Estimated by a model fitted to DFT

Compound & Method & Remark & Interface separation energy [J m-2] \\
\hline
P6/mmm YGa2(0001) on F-43m GaSb(111)B & ML-r2SCAN+rVV10 & this method failed a lab check: work of separation & 2.54 \\
P63/mmc Tm (0001) on top of Pnma SrCaGe (001) & ML-r2SCAN+rVV10 & this method failed a lab check: work of separation & 1.48 \\
Pm-3m MgPd(100) on C2/m Ti8Se3(20-1) & ML-r2SCAN+rVV10 & - & 4 \\
Pm-3n V3Ge (110) on top of Cmcm LaRh (010) & ML-r2SCAN+rVV10 & - & 2.8 \\